{"compound": "Sr0.5Ca0.5SnO3/KNbO3 on SrTiO3(001)", "method": "an ML model of a dielectric-dependent hybrid + SOC", "remark": "this method failed a lab check", "conduction band step from Sr0.5Ca0.5SnO3 to KNbO3 [eV]": -1.40}
{"compound": "K0.5Ag0.5TaO3/Ba0.5Pb0.5HfO3 on PrScO3(001)", "method": "an ML model of a dielectric-dependent hybrid + SOC", "remark": "this method failed a lab check", "conduction band step from K0.5Ag0.5TaO3 to Ba0.5Pb0.5HfO3 [eV]": 0.87}
{"compound": "SrHf0.5Ti0.5O3/Sr0.5Pb0.5SnO3 on a (001) LaInO3 substrate", "method": "an ML model of a dielectric-dependent hybrid + SOC", "remark": "this method failed a lab check", "conduction band step from SrHf0.5Ti0.5O3 to Sr0.5Pb0.5SnO3 [eV]": -0.86}
{"compound": "PbTiO3/CaHf0.25Ti0.75O3 on a (001) KSbO3 substrate", "method": "an ML model of a dielectric-dependent hybrid + SOC", "remark": "this method failed a lab check", "conduction band step from PbTiO3 to CaHf0.25Ti0.75O3 [eV]": 0.38}
{"compound": "BaHf0.5Ge0.5O3/BaSn0.5Ti0.5O3 on a (001) PrScO3 substrate", "method": "an ML model of a dielectric-dependent hybrid + SOC", "remark": "this method failed a lab check", "conduction band step from BaHf0.5Ge0.5O3 to BaSn0.5Ti0.5O3 [eV]": -1.33}
{"compound": "KNb0.75Sb0.25O3/YLuO3 on a (001) La0.5Y0.5LuO3 substrate", "method": "an ML model of a dielectric-dependent hybrid + SOC", "remark": "this method failed a lab check", "conduction band step from KNb0.75Sb0.25O3 to YLuO3 [eV]": 3.66}
{"compound": "BaZr0.75Hf0.25O3/KTaO3 on K0.5Ag0.5NbO3(001)", "method": "an ML model of a dielectric-dependent hybrid + SOC", "remark": "this method failed a lab check", "conduction band step from BaZr0.75Hf0.25O3 to KTaO3 [eV]": -1.37}
{"compound": "β-Al0.5Ga1.5O3/β-LuGaO3 on β-Al0.75Ga1.25O3(001)", "method": "an ML model of a dielectric-dependent hybrid + SOC", "remark": "this method failed a lab check", "conduction band step from β-Al0.5Ga1.5O3 to β-LuGaO3 [eV]": 0.52}